Estimates from a network trained on simulations for real and hypothetical materials

ML-r2SCAN+rVV10 predicts that Im-3m Nb(110) on I4/mmm Sr4As2O(101), fit 2 (remark: this method failed a lab check) has an interfacial work of separation of 1.39 J/m2. ML-BEEF-vdW, on RPBE's structures gives a (221)-oriented Zr21Ti6Be3B3C22 surface (P-4m2) an E_ads(O) from BEEF-vdW of -2.58 eV. ML-r2SCAN meta-GGA gives LiScO2 (P63/mmc) an electron effective mass m* of 1.18 mₑ. ML-r2SCAN+rVV10 with HSE06 band edges predicts that cubic ZnS(110) grown on ScPdSb(110) has a ΔEv (ZnS relative to ScPdSb) of -2.25 eV. ML-r2SCAN meta-GGA predicts that a (111)-oriented Hf2WOs surface (Fm-3m) has a WF of 3.73 eV. ML-HSE06 hybrid DFT gives Lu4GeHIO6 (P-1) a predicted band gap of 3.21 eV. ML-r2SCAN meta-GGA predicts that a neutral Rh vacancy in VSnRh2 (Amm2) (Rh-rich chemical potentials) has an energy of formation of 1.46 eV. ML-r2SCAN with HSE06 band edges predicts that a Ni dopant on a Zr site in zirconium(IV) nitride (I-43d) (remark: further charges may be stable) has a (0/-) thermodynamic transition level above the valence band edge of 0.14 eV.